Estimated by a model fitted to DFT

rutile (TiO$_2$), Ti-S pair (Ti$_{i}$–S$_{O}$) by ML-estimated HSE06 (remark: shallow levels aren't counted) → (+6/+4) CTL above the VBM 1.34 eV
zincblende AlAs, Sr-Mg pair (SrAl–MgAl) by estimated HSE06 (remark: shallow levels aren't counted) → (-1/-2) CTL above the VBM 0.9 eV
cubic CdTe, O-F pair (O$_{i}$–F$_{Te}$) by surrogate HSE06 (remark: shallow levels aren't counted) → (+1/-1) CTL above the VBM 1.41 eV
molybdenite (MoS$_2$) (space group P6$_3$/mmc, hexagonal), S-Na pair (S$_{i}$–Na$_{i}$) by ML-estimated HSE06 (remark: shallow levels aren't counted) → (+1/-1) CTL above the VBM 0.96 eV
m-ZrO$_2$, S-Li pair (SO–LiZr) by surrogate HSE06 (remark: shallow levels aren't counted) → (+3/+1) CTL above the VBM 1.82 eV
Cu2O (space group Pn-3m), B on Cu's site next to a vacancy of O by estimated HSE06 (remark: shallow levels aren't counted) → (+1/0) CTL above the VBM 1.28 eV
β-Ga$_2$O$_3$ (space group C2/m, monoclinic), Cu-Mo pair (Cu$_{i}$–Mo$_{Ga}$) by ML-estimated HSE06 (remark: shallow levels aren't counted) → (+4/+3) CTL above the VBM 1.34 eV
zincblende GaAs, vacancy-Ti pair (VAs–TiGa) by ML-estimated HSE06 (remark: shallow levels aren't counted) → (0/-1) CTL above the VBM 0.83 eV
α-quartz SiO$_2$ (space group P3$_2$21, trigonal), O-N pair (O$_{i}$–N$_{i}$) by ML-HSE06 (remark: shallow levels aren't counted) → (-1/-3) CTL above the VBM 6.21 eV
sapphire (Al$_2$O$_3$), Fe-Cu pair (Fe$_{i}$–Cu$_{i}$) by ML-predicted HSE06 (remark: shallow levels aren't counted) → (+6/+5) CTL above the VBM 0.03 eV
zincblende Si$_{0.5}$Ge$_{0.5}$, Si-As pair (Si$_{i}$–As$_{Ge}$), atomically ordered alloy by estimated HSE06 (remark: shallow levels aren't counted) → (+3/+1) CTL above the VBM 0.07 eV
hexagonal La$_2$O$_3$, Ni-C pair (Ni$_{i}$–C$_{La}$) by estimated HSE06 (remark: shallow levels aren't counted) → (+4/+3) CTL above the VBM 0.79 eV
ordered Hf$_{0.5}$Zr$_{0.5}$O$_2$ (space group Pc, monoclinic), P-Ag pair (PHf–AgZr), atomically ordered alloy by ML-estimated HSE06 (remark: shallow levels aren't counted) → (-1/-2) CTL above the VBM 1.71 eV
hexagonal BN, P-As pair (PB–AsB) by surrogate HSE06 (remark: shallow levels aren't counted) → (-1/-2) CTL above the VBM 5.05 eV
sinoite (Si$_2$N$_2$O), Y-Ba pair (YSi–BaSi) by ML-estimated HSE06 (remark: shallow levels aren't counted) → (0/-1) CTL above the VBM 1.61 eV
rhombohedral LaAlO$_3$ (space group R-3c, rhombohedral), Co-N pair (Co$_{i}$–N$_{O}$) by ML-HSE06 (remark: shallow levels aren't counted) → (+4/+3) CTL above the VBM 0.87 eV
InGaZnO$_4$ (space group P2/m, monoclinic), vacancy-Ga pair (VGa–GaZn), atomically ordered alloy by ML-estimated HSE06 (remark: shallow levels aren't counted) → (+2/+1) CTL above the VBM 0.13 eV
ZrSiO$_4$ (space group I4$_1$/amd, tetragonal), Co-Y pair (Co$_{i}$–Y$_{Zr}$) by ML-HSE06 (remark: shallow levels aren't counted) → (-1/-2) CTL above the VBM 6.04 eV
diamond cubic Si, F interstitial paired with a substitutional vanadium impurity by ML-predicted HSE06 (remark: shallow levels aren't counted) → (+1/0) CTL above the VBM 0.39 eV
tetragonal GeO$_2$, Sr-Ge pair (SrGe–GeO) by ML-predicted HSE06 (remark: shallow levels aren't counted) → (0/-1) CTL above the VBM 3.18 eV
2H-AlN, Fe-C pair (Fe$_{i}$–C$_{N}$) by ML-predicted HSE06 (remark: shallow levels aren't counted) → (0/-1) CTL above the VBM 4.35 eV
β-Si3N4 (space group P63/m), Ti on Si's site next to interstitial Mn by estimated HSE06 (remark: shallow levels aren't counted) → (-1/-2) CTL above the VBM 5.25 eV
4H-SiC (space group P6$_3$mc, hexagonal), Ni-Be pair (Ni$_{i}$–Be$_{Si}$) by ML-HSE06 (remark: shallow levels aren't counted) → (0/-1) CTL above the VBM 1.49 eV
fluorite CaF$_2$, Na-Ti pair (Na$_{i}$–Ti$_{Ca}$) by surrogate HSE06 (remark: shallow levels aren't counted) → (0/-1) CTL above the VBM 9.21 eV
wurtzite GaN, Hf-C pair (HfGa–CN) by surrogate HSE06 (remark: shallow levels aren't counted) → (+1/0) CTL above the VBM 0.32 eV
monoclinic HfO$_2$ (space group P2$_1$/c, monoclinic), Na-C pair (Na$_{i}$–C$_{Hf}$) by ML-estimated HSE06 (remark: shallow levels aren't counted) → (+3/+2) CTL above the VBM 0.15 eV
cubic Sc$_2$O$_3$ (space group Ia-3, cubic), B-Al pair (BSc–AlSc) by estimated HSE06 (remark: shallow levels aren't counted) → (+1/0) CTL above the VBM 0.86 eV
rutile SnO$_2$, Ti-F pair (TiSn–FO) by ML-HSE06 (remark: shallow levels aren't counted) → (+2/+1) CTL above the VBM 0.06 eV
cubic Y2O3 (space group Ia-3), Al on Y's site next to interstitial Na by ML-estimated HSE06 (remark: shallow levels aren't counted) → (+1/0) CTL above the VBM 5.04 eV
zincblende ZnS, vacancy-O pair (VZn–OS) by ML-HSE06 (remark: shallow levels aren't counted) → (+2/+1) CTL above the VBM 0.07 eV
bixbyite In$_2$O$_3$ (space group Ia-3, cubic), Cr-Mo pair (Cr$_{i}$–Mo$_{In}$) by ML-estimated HSE06 (remark: shallow levels aren't counted) → (+5/+4) CTL above the VBM 0.99 eV
zincblende GaP, Nb-Mg pair (NbGa–MgGa) by ML-predicted HSE06 (remark: shallow levels aren't counted) → (0/-1) CTL above the VBM 1.45 eV